Machine-learning estimates, not calculations

Q: What does ML-estimated HSE06 give for tantalum incorporated on the hafnium sublattice next to phosphorus incorporated on the hafnium sublattice in monoclinic HfO₂?
A: The pairing energy for Fermi energy at mid-gap (energy cost of separating the pair) is 0.19 eV.

Q: What does ML-HSE06 give for carbon incorporated on the oxygen sublattice next to boron incorporated on the zirconium sublattice in monoclinic ZrO₂ in No. 14?
A: The pairing energy for (B(Zr)–C(O))[5+] from B(Zr)[1−] + C(O)[6+] (energy cost of separating the pair) is 3.82 eV.

Q: What does ML-HSE06 give for manganese in an interstitial position next to lithium in an interstitial position in wurtzite GaN?
A: The pairing energy for (Liᵢ–Mnᵢ)[0] from Liᵢ[1+] + Mnᵢ[0] + e⁻ (energy cost of separating the pair) is 0.29 eV.

Q: What does surrogate HSE06 give for C on Ge's site next to Sb on Ge's site in diamond-cubic Ge in Fd-3m?
A: The pairing energy for Fermi energy at mid-gap (energy cost of separating the pair) is -0.05 eV.

Task: estimate the ML-HSE06 result for Al on Si's site next to Bi on Si's site in 4H-SiC in P63mc.
Answer: pairing energy for Fermi energy at the conduction band edge (energy cost of separating the pair) -0.29 eV

Q: What does ML-predicted HSE06 give for a fluorine self-interstitial next to gallium incorporated on the calcium sublattice in fluorite CaF₂?
A: The pairing energy for (Ga(Ca)–Fᵢ)[0] from Ga(Ca)[1+] + Fᵢ[1−] (energy cost of separating the pair) is 0.89 eV.

Task: estimate the ML-estimated HSE06 result for silicon incorporated on the aluminum sublattice next to carbon incorporated on the aluminum sublattice in zinc-blende AlAs in No. 216.
Answer: pairing energy for (C(Al)–Si(Al))[0] from C(Al)[1−] + Si(Al)[1+] (energy cost of separating the pair) 0.64 eV

Q: What does ML-estimated HSE06 give for iron in an interstitial position next to zinc at a substitutional site in diamond cubic Si?
A: The pairing energy for Fermi energy at mid-gap (energy cost of separating the pair) is 1.3 eV.

Q: What does ML-predicted HSE06 give for tin incorporated on the germanium sublattice next to potassium incorporated on the germanium sublattice in zinc-blende Si₀.₅Ge₀.₅ (modeled as an ordered alloy)?
A: The pairing energy for (K(Ge)–Sn(Ge))[1+] from K(Ge)[1+] + Sn(Ge)[0] (energy cost of separating the pair) is 0.22 eV.

Task: estimate the ML-predicted HSE06 result for fluorine incorporated on the oxygen sublattice next to cadmium incorporated on the aluminum sublattice in θ-Al₂O₃ in No. 12.
Answer: pairing energy for (Cd(Al)–F(O))[1+] from Cd(Al)[0] + F(O)[1+] (energy cost of separating the pair) 0.49 eV

Task: estimate the ML-HSE06 result for iron in an interstitial position next to lutetium incorporated on the gallium sublattice in cubic GaAs.
Answer: pairing energy for neutral defects (energy cost of separating the pair) 0.17 eV

Task: estimate the ML-HSE06 result for tellurium incorporated on the oxygen sublattice next to aluminum incorporated on the indium sublattice in bixbyite In₂O₃.
Answer: pairing energy for Fermi energy at mid-gap (energy cost of separating the pair) 1.05 eV

Task: estimate the ML-predicted HSE06 result for I on O's site next to P on O's site in β-Ga2O3 in C2/m.
Answer: pairing energy for (I(O)–P(O))[5+] from I(O)[1+] + P(O)[4+] (energy cost of separating the pair) -0.73 eV

Q: What does estimated HSE06 give for carbon in an interstitial position next to silver incorporated on the hafnium sublattice in ordered Hf₀.₅Zr₀.₅O₂ in No. 7 (modeled as an ordered alloy)?
A: The pairing energy for Fermi energy at the conduction band edge (energy cost of separating the pair) is -0.29 eV.

Q: What does ML-HSE06 give for nitrogen in an interstitial position next to titanium incorporated on the indium sublattice in InGaZnO₄ in No. 10 (modeled as an ordered alloy)?
A: The pairing energy for Fermi energy at mid-gap (energy cost of separating the pair) is 0.14 eV.

Task: estimate the surrogate HSE06 result for Ge on B's site next to interstitial vanadium (V, which isn't a vacancy) in h-BN in P63/mmc.
Answer: pairing energy for neutral defects (energy cost of separating the pair) 3.19 eV

Q: What does ML-predicted HSE06 give for tellurium incorporated on the oxygen sublattice next to fluorine incorporated on the oxygen sublattice in B4 ZnO?
A: The pairing energy for (F(O)–Te(O))[1+] from F(O)[1+] + Te(O)[0] (energy cost of separating the pair) is 0.19 eV.

Task: estimate the ML-estimated HSE06 result for sodium in an interstitial position next to zinc incorporated on the silicon sublattice in low quartz (SiO₂).
Answer: pairing energy for (Zn(Si)–Naᵢ)[1+] from Zn(Si)[0] + Naᵢ[1+] (energy cost of separating the pair) 0.67 eV

Q: What does ML-predicted HSE06 give for iron incorporated on the titanium sublattice next to carbon incorporated on the oxygen sublattice in anatase TiO₂?
A: The pairing energy for (C(O)–Fe(Ti))[2+] from C(O)[3+] + Fe(Ti)[1−] (energy cost of separating the pair) is 1.27 eV.